trigonal K$_{2}$MgRuH$_{6}$ [P$\bar{3}$m1, no. 164] by ML-r²SCAN → hole mass 26.3 m_e
CoAl (110) bonded to NiSi$_{2}$ (110) (fluorite type) by ML-r²SCAN+rVV10 (remark: this method failed a lab check) → work of separation 3.39 J/m²
trigonal Ca$_{11}$Zn$_{10}$Sn$_{4}$O$_{28}$ [P3, no. 143] by ML-DD-r²SCANH with spin-orbit coupling → estimated band gap 3.08 eV
LaBi3S6 [P21/m] by ML-r²SCAN → bulk modulus 44.2 GPa
CuHgO2 [P21/c] by ML-r²SCAN → bulk modulus 76 GPa
Sr5Si3 on GaN(10-10) by ML-r²SCAN with HSE06 band edges (remark: this method failed a lab check) → electron barrier 1.05 eV
InGaO [Pmma] by ML-r²SCAN → estimated band gap 0.00 eV
junction between PbHfO$_{3}$ and LaAlO$_{3}$ grown on SrHf$_{0.75}$Sn$_{0.25}$O$_{3}$(001) by an ML model of a dielectric-dependent hybrid + SOC (remark: this method failed a lab check) → hole barrier from the first layer into the second 0.68 eV
tetragonal Ti$_{4}$Rh$_{5}$Zn(001) slab [P4/mmm, no. 123] by ML-r²SCAN → work function 4.01 eV
R-3m RbLaS2(10-14) on Pm-3m PbTiO3(110), fit 2 by ML-r²SCAN+rVV10 with HSE06 band edges → valence offset (film less substrate) 0.86 eV
tetragonal Sr$_{3}$Hf$_{2}$S$_{7}$ [I4/mmm, no. 139] by ML-r²SCAN → shear modulus 36.9 GPa
Nb(110) on KBr(110) (rock salt structure) by ML-r²SCAN+rVV10 (remark: this method failed a lab check) → work of separation 0.54 J/m²
hexagonal Sc [P6/mmm, no. 191], manganese dissolved at low concentration by ML-r²SCAN → heat of solution from its element 0.23 eV
ZnAs (100)/trigonal SiO$_{2}$ (01$\bar{1}$1) heterojunction by ML-r²SCAN+rVV10 with HSE06 band edges → valence offset (film less substrate) 4.05 eV
β-Ga$_{2}$O$_{3}$ (010)–Rh$_{2}$Ge interface by ML-r²SCAN → interface energy 1.84 J/m²
ZrSi2 on GaN(0001) by ML-r²SCAN with HSE06 band edges (remark: this method failed a lab check) → electron barrier 0.53 eV